README: all listed values are machine-learned estimates of what the stated method would give and should not be cited as calculations or measurements. Some random noise has been added.

The ML-estimated HSE06 number for the neutral complex binding energy of one Hf atom in an interstitial position in the first coordination shell of Bi at a site normally held by N in AlN is about 0.6 eV.
If you need the neutral complex binding energy for monolayer WS2 with a single Co adatom sitting right next to an added C atom on top of the layer, ML-estimated HSE06 gives about 1.3 eV.
Question: For a complex of a single Br atom replacing O and a single Ta interstitial at nearest-neighbour separation in Cu2O (Pn-3m) (remark: all defects neutral), what is the defect-pair binding energy in ML-estimated HSE06? Answer: 0.0 eV.
This section concerns a complex of substitutional Nb on the Al site and an extra Fe atom between lattice sites at nearest-neighbour separation in AlN (remark: all defects neutral), whose defect-defect binding energy in ML-estimated HSE06 is 0.1 eV.
For a system consisting of a complex of As on the S sublattice and Sn at a site normally held by W at nearest-neighbour separation in monolayer WS2 (remark: all defects neutral), the ML-estimated HSE06 pairwise binding energy is about 0.7 eV.
If ML-estimated HSE06 is used for the nearest-neighbour configuration of Au substituting for Si and one Mo atom in place of a host Si atom in HfSiO4, the resulting neutral-pair binding energy (positive when the pair is more stable than its separate neutral parts) is about 1.9 eV.
Result for interstitial Ag and Sr on the Y sublattice on neighbouring sites in Y2O3 (Ia-3), ML-estimated HSE06 level, binding energy (neutral pair relative to its separate neutral parts, positive if bound): about 5.30 eV.
The ML-estimated HSE06 functional places the defect binding energy (pair and separate parts all uncharged, positive means bound) for the first-neighbour pair formed by the Sb-on-O substitution and an interstitial Au atom in zircon, ZrSiO4 at 1.5 eV.
The table lists the ML-estimated HSE06 pair binding energy for a single Cu atom replacing Hf and Se at a site normally held by O side by side in polar orthorhombic HfO2 (remark: all defects neutral) as about 2.3 eV.
Density functional theory with ML-estimated HSE06 puts the neutral binding energy (referenced to the two isolated neutral defects, positive if pairing is favoured) for one N atom in an interstitial position paired with substitutional Ba on the N site at nearest-neighbour distance in Si2N2O at 7.22 eV.
Note that the ML-estimated HSE06 pair binding energy (energy of the isolated neutral defects minus that of the neutral pair) for interstitial Cu immediately neighbouring one S atom in an interstitial position in Si2N2O (Cmc21) is 3.2 eV.
